ML-r2SCAN predicts that ThNd6Se8 in No. 47 has an average acoustic velocity of 2.5 km/s.